Estimates, from a fitted model

Columns: ML-estimated Debye temperature Θ_D [K]; ML-estimated melting point [K]; ML-estimated heat of formation [eV/atom]; ML-estimated heat conductivity [W/mK]
LaTa$_{4}$Cu$_{3}$O$_{12}$ | 425 1700 -2.62 1.72
BaTm$_{15}$Sb$_{12}$ | 219 2200 -1.11 4.70
Cu$_{0.047}$Na$_{0.003}$HfTe$_{3}$ | 171 1400 -0.74 6.8
PrB2Pt2W2C2 | 359 2300 -0.45 12.4
Ca$_{0.1}$Sr$_{0.9}$Pd$_{3}$Ge | 232 1400 -0.70 20.4
NdCu2Ge2 | 346 1600 -0.57 35.9
K2BaSnSe2S2 | 188 1200 -1.41 0.95
RuSeO$_{5}$ | 337 830 -0.82 5.5
Pd$_{7}$C$_{3}$ | 271 1300 0.10 21.5
LaNi$_{2}$P$_{1.4}$Ge$_{0.6}$ [I4/mmm] | 386 1700 -0.93 13.0
Ta$_{3}$Si | 283 2600 -0.35 12.5
Ti0.7V0.3 [P63/mmc] | 293 1600 0.00 12.4
YBiSSeO | 224 1400 -1.81 1.31
C$_{5}$H$_{18}$Mn$_{9}$N [P$\bar{1}$] | 464 860 -0.12 3.67
ZrPt2Pb | 160 1800 -0.80 9.4
IrCd | 248 1600 0.07 53
Mn3SiRh | 470 1600 -0.35 9.0
Ca$_{3}$HgRhO$_{6}$ | 356 1600 -2.20 1.86
YCu$_{2}$Bi$_{2}$S$_{2}$O$_{4}$ | 259 1300 -1.53 1.43
ScPb$_{2}$ | 174 1100 -0.41 18.5
BiRh$_{3}$ | 257 1500 -0.08 19.7
LaMg$_{0.012}$Zn$_{0.588}$Sb$_{2}$ [P4/nmm] | 243 1500 -0.90 8.4
HfTi$_{2}$Ga$_{4}$ | 365 1600 -0.51 19.8
Ta$_{5}$Sn$_{2}$Al [I4/mcm] | 281 2100 -0.22 9.8